Surrogate-model predictions

crystal & symmetry & system & theory & remark & result \\
\hline
CuAu-I ordered InGaAs2 & P-4m2 & Ba on In's site next to interstitial H, an ordered alloy & ML-predicted DFT-HSE06 & - & binding energy (positive if they attract) (between neutral defects) 1.28 eV \\
cassiterite (tin dioxide) & - & $\mathrm{Cl_{O}}$-$\mathrm{O_{i}}$ associate & estimated DFT-HSE06 & - & binding energy (positive if they attract) (Cl_O(+1) + O_i(0) → Cl_O–O_i(+1)) 0.1 eV \\
wurtzite GaN & P63mc & In on Ga's site next to Y on Ga's site & ML-predicted DFT-HSE06 & - & binding energy (positive if they attract) (In_Ga(0) + Y_Ga(0) → In_Ga–Y_Ga(0)) -0.05 eV \\
bixbyite indium oxide & - & $\mathrm{Ag_{In}}$-$\mathrm{As_{In}}$ associate & ML-estimated DFT-HSE06 & - & binding energy (positive if they attract) (Ag_In(0) + As_In(+2) → Ag_In–As_In(+2)) 0.65 eV \\
diamond-cubic carbon & Fd$\bar{3}$m & diffusion of the $\mathrm{Co_{C}}$-$\mathrm{V_{C}}$ complex, 1- charge state & estimated DFT-r2SCAN & - & migration barrier 7.26 eV \\
β-silicon carbide & - & $\mathrm{P_{Si}}$-$\mathrm{S_{C}}$ associate & estimated DFT-HSE06 & - & binding energy (positive if they attract) (P_Si(+1) + S_C(+2) → P_Si–S_C(+3)) -1.47 eV \\
HZO & Pc & $\mathrm{Ge_{Hf}}$-$\mathrm{Li_{Hf}}$ associate, ordered mixed crystal & ML-DFT-HSE06 & - & binding energy (positive if they attract) (Ge_Hf(0) + Li_Hf(-1) → Ge_Hf–Li_Hf(-1)) 0.82 eV \\
monoclinic hafnium oxide & P2$_1$/c & $\mathrm{Hf_{O}}$-$\mathrm{Co_{i}}$ associate & ML-DFT-HSE06 & shallow levels aren't counted & transition level above valence band (0/-1) 4.64 eV \\
wurtzite zinc oxide & P6$_3$mc & $\mathrm{Nb_{Zn}}$-$\mathrm{Sr_{Zn}}$ associate & ML-predicted DFT-HSE06 & - & binding energy (positive if they attract) (between neutral defects) 0.06 eV \\
zinc-blende indium phosphide & - & $\mathrm{Ag_{In}}$-$\mathrm{Al_{In}}$ associate & ML-predicted DFT-HSE06 & - & binding energy (positive if they attract) (Fermi level at the conduction band's bottom) -0.01 eV \\
monoclinic zirconia & - & $\mathrm{C_{O}}$-$\mathrm{O_{i}}$ associate & ML-predicted DFT-HSE06 & - & binding energy (positive if they attract) (Fermi level at the host's own trapped hole's level) -1.78 eV \\
diamond cubic silicon & Fd$\bar{3}$m & $\mathrm{Bi_{Si}}$-$\mathrm{Cl_{i}}$ associate & ML-predicted DFT-HSE06 & - & binding energy (positive if they attract) (between neutral defects) 0.58 eV \\
monoclinic gallium oxide & - & $\mathrm{Be_{Ga}}$-$\mathrm{K_{i}}$ associate & ML-estimated DFT-HSE06 & shallow levels aren't counted & transition level below conduction band (+1/0) 3.5 eV \\
wurtzite aluminum nitride & - & $\mathrm{As_{Al}}$-$\mathrm{Sc_{Al}}$ associate & surrogate DFT-HSE06 & shallow levels aren't counted & transition level below conduction band (0/-2) 0.74 eV \\
hafnium silicate & I4$_1$/amd & $\mathrm{V_{Hf}}$-$\mathrm{V_{Hf}}$ associate & surrogate DFT-HSE06 & - & binding energy (positive if they attract) (v_Hf(0) + v_Hf(0) → v_Hf–v_Hf(0)) 1.8 eV \\
β-silicon nitride & - & $\mathrm{O_{N}}$-$\mathrm{Li_{i}}$ associate & surrogate DFT-HSE06 & - & binding energy (positive if they attract) (Fermi level at mid-gap) -0.61 eV \\
BeO & P63mc & Hf migration by the interstitial mechanism, wurtzite, charge +4 & surrogate DFT-r2SCAN & - & migration barrier 2.86 eV \\
germanium-I & - & $\mathrm{P_{Ge}}$-$\mathrm{S_{Ge}}$ associate & ML-DFT-HSE06 & - & binding energy (positive if they attract) (Fermi level at mid-gap) 0.84 eV \\
theta-Al2O3 & C2/m & Be on Al's site next to F on O's site & estimated DFT-HSE06 & - & binding energy (positive if they attract) (between neutral defects) 6.52 eV \\
bulk 2H-molybdenum disulfide & P6$_3$/mmc & migration of the Cl interstitial, 1- charge state & ML-DFT-r2SCAN & - & migration barrier 0.83 eV \\
sinoite (disilicon dinitride oxide) & - & $\mathrm{Mo_{Si}}$-$\mathrm{H_{i}}$ associate & ML-estimated DFT-HSE06 & - & binding energy (positive if they attract) (Mo_Si(0) + H_i(-1) → Mo_Si–H_i(-1)) 1.14 eV \\
ZnTe & F-43m & Pd migration by the interstitial mechanism, zinc-blende, charge +1 & ML-estimated DFT-r2SCAN & - & migration barrier 0.34 eV \\
alpha-quartz silica & P3$_2$21 & Zn atom occupying a Si lattice site next to vanadium in an interstitial position & ML-predicted DFT-HSE06 & - & binding energy (positive if they attract) (Zn_Si(-2) + vanadium_i(0) → Zn_Si–vanadium_i(-2)) 0.88 eV \\
hexagonal La2O3 & P-3m1 & Al on La's site next to interstitial Cr & ML-DFT-HSE06 & shallow levels aren't counted & transition level above valence band (+6/+4) 0.57 eV \\